Output of a DFT surrogate for possibly hypothetical materials.

Calculations on R-3m LiCoO2(10-14) on Pnnm RuSb2(110) with ML-r²SCAN+rVV10 with HSE06 band edges yield a valence band offset of the film with respect to the substrate of -1.55 eV.
With ML-r²SCAN+rVV10 with HSE06 band edges, we obtain for Pa-3 PtP2(100) on F-43m InSb(100) a valence band offset of the film with respect to the substrate of -0.56 eV.
Calculations on Nd₂O₂Te(101) on YAlO₃(100), fit 2 with ML-r²SCAN+rVV10 with HSE06 band edges (remark: 4f levels left out) yield a valence band offset of the film with respect to the substrate of 3.43 eV.
With ML-r²SCAN+rVV10 with HSE06 band edges, we obtain for I-42d CdSiAs2(110) on R-3m NaErS2(10-14) (remark: 4f levels left out) a valence band offset of the film with respect to the substrate of 1.62 eV.
With ML-r²SCAN+rVV10 with HSE06 band edges, we obtain for R-3 CrCl3(0001) on F-43m InP(110) a valence band offset of the film with respect to the substrate of -2.80 eV.
Calculations on SrO(100) on Gd₂Sn₂O₇(110) with ML-r²SCAN+rVV10 with HSE06 band edges (remark: 4f levels left out) yield a valence band offset of the film with respect to the substrate of 0.87 eV.
With ML-r²SCAN+rVV10 with HSE06 band edges, we obtain for Sc₂O₂S(0001) on LiCl(100) a valence band offset of the film with respect to the substrate of 1.75 eV.
Calculations on I41/a SrMoO4(001) on P21/c La2Si2O7(001) with ML-r²SCAN+rVV10 with HSE06 band edges yield a valence band offset of the film with respect to the substrate of -0.50 eV.
Calculations on BaHBr(101) on MnO₂(110) with ML-r²SCAN+rVV10 with HSE06 band edges yield a valence band offset of the film with respect to the substrate of 0.70 eV.
Calculations on BaTe(100) on pseudobrookite Ga₂TiO₅(011) with ML-r²SCAN+rVV10 with HSE06 band edges yield a valence band offset of the film with respect to the substrate of 2.94 eV.
With ML-r²SCAN+rVV10 with HSE06 band edges, we obtain for K₃As(0001) on cubic Ga(111) a valence band offset of the film with respect to the substrate of -0.23 eV.
Calculations on BaHBr(001) on Rb₂O(110), fit 4 with ML-r²SCAN+rVV10 with HSE06 band edges yield a valence band offset of the film with respect to the substrate of -2.42 eV.
Calculations on InNbO₄(110) on trigonal GeO₂(101̄1) with ML-r²SCAN+rVV10 with HSE06 band edges yield a valence band offset of the film with respect to the substrate of 0.61 eV.
With ML-r²SCAN+rVV10 with HSE06 band edges, we obtain for Bi₂In₄S₉(001) on MgWO₄(010) a valence band offset of the film with respect to the substrate of 2.13 eV.
Calculations on Cu₂SiS₃(010) on Cu₃NbSe₄(110) with ML-r²SCAN+rVV10 with HSE06 band edges yield a valence band offset of the film with respect to the substrate of -0.18 eV.
Calculations on NaCl(100) on AlSb(100) with ML-r²SCAN+rVV10 with HSE06 band edges yield a valence band offset of the film with respect to the substrate of -4.48 eV.
With ML-r²SCAN+rVV10 with HSE06 band edges, we obtain for RbHoSe₂(0001) on SrS(100), fit 2 (remark: 4f levels left out) a valence band offset of the film with respect to the substrate of 3.14 eV.
With ML-r²SCAN+rVV10 with HSE06 band edges, we obtain for Li₂Te(111) on ZnCr₂O₄(111) a valence band offset of the film with respect to the substrate of 1.31 eV.
With ML-r²SCAN+rVV10 with HSE06 band edges, we obtain for Sb₂Se₃(100) on Ga₂AsP(100) [zincblende (110)] a valence band offset of the film with respect to the substrate of -0.72 eV.
Calculations on MgB₇(011) on InP(110) with ML-r²SCAN+rVV10 with HSE06 band edges yield a valence band offset of the film with respect to the substrate of 0.34 eV.
With ML-r²SCAN+rVV10 with HSE06 band edges, we obtain for Fdd2 Ag2O3(010) on Cmc21 Ge2ON2(110) a valence band offset of the film with respect to the substrate of 0.18 eV.
Calculations on AlGaN₂(100) [wurtzite (11-20)] on InP(110) with ML-r²SCAN+rVV10 with HSE06 band edges yield a valence band offset of the film with respect to the substrate of -1.38 eV.
With ML-r²SCAN+rVV10 with HSE06 band edges, we obtain for Fm-3m NaCl(100) on P3221 SiO2(10-10) a valence band offset of the film with respect to the substrate of 0.92 eV.
Calculations on P3121 Se(10-10) on Cmcm InVO4(010) with ML-r²SCAN+rVV10 with HSE06 band edges yield a valence band offset of the film with respect to the substrate of 3.21 eV.